Machine-learning estimates (not calculations)

ML-r2SCAN meta-GGA gives a-ZrO₂ covered by YRu (remark: a learned potential made the glass) a work of separation W_sep without relaxation of 3.70 J/m².

ML-r2SCAN+rVV10 with HSE06 band edges predicts that Pb_In in CdInAsS (#160) (remark: further charges may be stable) has a (+1/0) defect level above the top of the valence band of 0.79 eV.

ML-r2SCAN meta-GGA predicts that CuInGeTe₄ (#2) has a B_0 of 23.6 GPa.

ML-r2SCAN+U gives the Ca_Cu + Cu_Ca antisite pair in calcium copper osmium oxide (Ca₂CuOsO₆) (#2) (charge: 0) an energy cost of swapping two nearby atoms of 1.37 eV.

ML-r2SCAN with HSE06 band edges gives C_As in CdGa₄As₄Se (#160) (remark: further charges may be stable) a (0/-1) defect level above the top of the valence band of 0.03 eV.

ML-r2SCAN+rVV10 predicts that amorphous Bi40Nb31Zr29 oxide (remark: a learned potential made the glass) has a Young's modulus E of 75 GPa.

ML-r2SCAN meta-GGA gives a-SiO₂ covered by Nb₃Ga (remark: a learned potential made the glass; this method failed a lab check) an effective work function of 4.11 eV.

ML-r2SCAN meta-GGA gives NiAlTa metallic glass (atomic ratio Ni:Al:Ta = 65:31:4) (remark: a learned potential made the glass; the modulus is about 15% above a fully relaxed glass's) a Young's modulus E of 131 GPa.

ML-r2SCAN+rVV10 predicts that FeSiAgRh (#6) has a shear modulus G of 53 GPa.

ML-PBEsol+U predicts that KGa3(SO4)2(OH)6 (C2) has an ε_s of 7.7.

ML-RPBE predicts that the (110) surface plane of CrB-type ScGa has a DFT-RPBE adsorption energy E_ads of N of -1.35 eV.

ML-r2SCAN+rVV10 with HSE06 band edges gives the interface between Ag(111) and ilmenite-structured MgTiO₃(0001) an n-SBH of 2.42 eV.

ML-r2SCAN and r2SCAN+rVV10 gives BaGa₂Se₂S₂ (#66) an ε_s of 8.6.

ML-r2SCAN meta-GGA predicts that Ag3Hf on amorphous HfSiO4 (remark: a learned potential made the glass; this method failed a lab check) has an effective work function of 4.03 eV.

an ML model of a dielectric-dependent hybrid with spin–orbit coupling gives the SrHf₀.₇₅Ge₀.₂₅O₃/LaScO₃ interface grown on SrTiO₃(001) (remark: this method failed a lab check) a valence band step from LaScO₃ to SrHf₀.₇₅Ge₀.₂₅O₃ of -0.54 eV.

ML-r2SCAN meta-GGA gives Sc4MnSi2Ni6 (C2/m) a ΔH_f of -0.63 eV per atom.